Machine-learning estimates, not calculations

* Fm-3m NdTe(100) with a Fm-3m LaBi(100) overlayer: ML-r2SCAN+rVV10 work of separation (WoS) 1.31 J/m²
* Bi(0001)/Ti-ended 211 MAX-type Ti2SnC(0001) interface: ML-r2SCAN+rVV10 (remark: this method has passed no lab check, and failed one on pairs that react) interfacial cleavage energy 1.83 J/m²
* Pm-3m TiRu(100) with a Pbcn FeAl3Si2(100) overlayer: ML-r2SCAN+rVV10 work of separation (WoS) 5.08 J/m²
* I4_1/amd MoB(001) with a P-6m2 LiPd(0001) overlayer: ML-r2SCAN+rVV10 work of separation (WoS) 3.02 J/m²
* I41/a SrWO4(001) on Pnma CaMnO3(010): ML-r2SCAN+rVV10 work of separation (WoS) 1.5 J/m²
* Ce(111) on ZrSi2(001) (C49 structure): ML-r2SCAN+rVV10 (remark: this method has passed no lab check, and failed one on pairs that react) interfacial cleavage energy 2.8 J/m²
* Fm-3m SrF2(110) with a Cmcm YSi(001) overlayer: ML-r2SCAN+rVV10 (remark: this method failed a lab check: work of separation) work of separation (WoS) 0.92 J/m²
* P-3m1 BaMg2Sb2(0001) with a R-3 NaBiO3(0001) overlayer: ML-r2SCAN+rVV10 work of separation (WoS) 1.37 J/m²
* Pnma SrHfO3(001) with an I4mm BaSrTi2O6(100) [perovskite (110)] overlayer: ML-r2SCAN+rVV10 work of separation (WoS) 2.94 J/m²
* R-3c Cr2O3(01-12) with a P6/mmm TaB2(0001) overlayer: ML-r2SCAN+rVV10 (remark: this method failed a lab check: work of separation) work of separation (WoS) 3.28 J/m²
* P21/m TaSe3(001) on R32 Ni3Se2(01-12): ML-r2SCAN+rVV10 work of separation (WoS) 0.4 J/m²
* Cmcm CaAg(111) on Pm-3n Nb3Ge(110): ML-r2SCAN+rVV10 work of separation (WoS) 2.11 J/m²
* R-3 Y6WO12(10-11) with a Pnma SrCaGe(001) overlayer: ML-r2SCAN+rVV10 work of separation (WoS) 1.45 J/m²
* Fddd TiGe2(010) with a Fd-3m TiW(110) [bcc (110)] overlayer: ML-r2SCAN+rVV10 work of separation (WoS) 3.37 J/m²
* Fd-3m HfW2(111) with a P-3m1 HfTe2(0001) overlayer: ML-r2SCAN+rVV10 work of separation (WoS) 1.95 J/m²
* Cmcm DyCl3(010) with a P-6m2 NbN(10-10) overlayer: ML-r2SCAN+rVV10 (remark: this method failed a lab check: work of separation) work of separation (WoS) 0.27 J/m²
* Rh(001) on Pt-ended PtCoO2(0001) (delafossite structure): ML-r2SCAN+rVV10 (remark: this method has passed no lab check, and failed one on pairs that react) interfacial cleavage energy 5.55 J/m²
* P6_222 NbGe2(10-10) with a P6/mmm YCu5(10-10) overlayer: ML-r2SCAN+rVV10 work of separation (WoS) 2.86 J/m²
* Cmcm MgTi2O5(001) with a F-43m InP(110) overlayer: ML-r2SCAN+rVV10 work of separation (WoS) 0.55 J/m²
* Mg(0001)/fluorite-type BaF2(111) interface: ML-r2SCAN+rVV10 (remark: this method failed a lab check: a work of adhesion's change between two substrates) interfacial cleavage energy 0.38 J/m²
* I4_1/a BaWO4(001) with a Pnma SrNbO3(101) overlayer: ML-r2SCAN+rVV10 (remark: this method failed a lab check: work of separation) work of separation (WoS) 1.52 J/m²
* P63/mmc Ta3AlC2(0001) on C2/m AlNbO4(001): ML-r2SCAN+rVV10 (remark: this method failed a lab check: work of separation) work of separation (WoS) 2.05 J/m²
* Pnma LaLuO3(100) with an Imm2 Cu2SnTe3(010) overlayer: ML-r2SCAN+rVV10 (remark: this method failed a lab check: work of separation) work of separation (WoS) 0.94 J/m²
* I4_1md NbAs(001) with a Fddd TiGe2(001) overlayer: ML-r2SCAN+rVV10 work of separation (WoS) 4.07 J/m²
* Pm-3m Ti3AlC(110) on Fm-3m Co2FeAl(110): ML-r2SCAN+rVV10 work of separation (WoS) 4.55 J/m²
* Fd-3m Ti2C(111) on P6/mmm LaZn5(0001): ML-r2SCAN+rVV10 work of separation (WoS) 3.96 J/m²
* Pbcn V2C(110) on Pm-3n Nb3Au(100): ML-r2SCAN+rVV10 work of separation (WoS) 4.74 J/m²
* Pnma SrRuO3(010) with a R-3c LaCuO3(01-12) overlayer: ML-r2SCAN+rVV10 work of separation (WoS) 3.52 J/m²
* Al(111)/TaN-ended TaN(10−11) (tungsten carbide type) interface: ML-r2SCAN+rVV10 (remark: this method has passed no lab check, and failed one on pairs that react) interfacial cleavage energy 2.92 J/m²
* I-4 ZnAl2Se4(100) on Pbca PdS2(001): ML-r2SCAN+rVV10 work of separation (WoS) 0.21 J/m²
* I4_1/a BaWO4(101) with an Im-3m Ta(110) overlayer: ML-r2SCAN+rVV10 (remark: this method failed a lab check: work of separation) work of separation (WoS) 0.84 J/m²
* Fm-3m CaF2(110) with a Fm-3m CoO(100) overlayer: ML-r2SCAN+rVV10 work of separation (WoS) 0.67 J/m²